Surrogate-model predictions

monoclinic Ga2O3, Cd on Ga's site next to Si on Ga's site
functional: ML-estimated HSE06
pair binding energy at total charge 0: 0.57 eV